a-Ga0.8La0.2O0.91N0.39 on an InP substrate / ML-r²SCAN with hybrid band edges (remark: a learned potential made the glass; this method failed a lab check) / CBM of Ga0.8La0.2O0.91N0.39 relative to InP: 1.03 eV